A fitted model's guesses for materials that may not exist (not calculations):

At the ML-DFT-r2SCAN level, monoclinic Mg2Li3SiNF8 (Cm) shows an averaged LO-phonon energy ELO of 70.6 meV.
According to ML-DFT-r2SCAN, triclinic SnTi3O8 (P1) has an averaged LO-phonon energy ELO of 85.7 meV.
At the ML-DFT-r2SCAN level, rhombohedral Ba2ZnB2O6 (R-3m) shows an averaged LO-phonon energy ELO of 50.1 meV.
According to ML-r2SCAN+rVV10 and r2SCAN, hexagonal ordered Ba0.25Ca0.75O (P63/mmc) has an averaged LO-phonon energy ELO of 61.0 meV.
According to ML-DFT-r2SCAN, monoclinic CdMgK2F6 (Pm) has an averaged LO-phonon energy ELO of 39.5 meV.
At the ML-DFT-r2SCAN level, monoclinic Mg2CdO3 (Cc) shows an averaged LO-phonon energy ELO of 70.5 meV.
At the ML-DFT-r2SCAN level, monoclinic Al2Sr2GeO7 (P21) shows an averaged LO-phonon energy ELO of 56.6 meV.
According to ML-DFT-r2SCAN, tetragonal ZnBi2SrO5 (I4/mcm) has an averaged LO-phonon energy ELO of 45.9 meV.
According to ML-DFT-r2SCAN, monoclinic SnTi7Ca12O28 (Cc) has an averaged LO-phonon energy ELO of 74.6 meV.
At the ML-DFT-r2SCAN level, rhombohedral LiAsF6 (R-3) shows an averaged LO-phonon energy ELO of 59.7 meV.
At the ML-DFT-r2SCAN level, monoclinic KHTeOF4 (P21) shows an averaged LO-phonon energy ELO of 38.5 meV.
At the ML-r2SCAN+rVV10 and r2SCAN level, tetragonal AlInSrTe4 (P4/nbm) shows an averaged LO-phonon energy ELO of 20.1 meV.
According to ML-DFT-r2SCAN, monoclinic Hg3O2Br2 (P21/c) has an averaged LO-phonon energy ELO of 18.3 meV.
According to ML-r2SCAN+rVV10 and r2SCAN, monoclinic ordered BaTe0.75Se0.25 (P2/c) has an averaged LO-phonon energy ELO of 17.7 meV.
According to ML-DFT-r2SCAN, tetragonal TiC2O6 (I-42d) has an averaged LO-phonon energy ELO of 90.7 meV.
According to ML-DFT-r2SCAN, orthorhombic AlAgS2 (Pna21) has an averaged LO-phonon energy ELO of 41.3 meV.
According to ML-DFT-r2SCAN, monoclinic Bi3Nb5Gd2O20 (C2/m) has an averaged LO-phonon energy ELO of 65.1 meV.
At the ML-DFT-r2SCAN level, orthorhombic Ba2Si5N8 (Pmn21) shows an averaged LO-phonon energy ELO of 64.3 meV.
According to ML-DFT-r2SCAN, orthorhombic YP3O9 (C2221) has an averaged LO-phonon energy ELO of 67.0 meV.
According to ML-DFT-r2SCAN, Sm2Ti3Sn7SO22 (Cc) has an averaged LO-phonon energy ELO of 61.7 meV.
According to ML-r2SCAN+rVV10 and r2SCAN, SnSO4 (P-1) has an averaged LO-phonon energy ELO of 39.0 meV.
According to ML-DFT-r2SCAN, orthorhombic CaGe2B2O8 (Pnma) has an averaged LO-phonon energy ELO of 72.2 meV.
According to ML-DFT-r2SCAN, monoclinic Al2Cd3SeS5 (P21/c) has an averaged LO-phonon energy ELO of 30.4 meV.
According to ML-DFT-r2SCAN, LiSr3SbO6 (R3m) has an averaged LO-phonon energy ELO of 55.4 meV.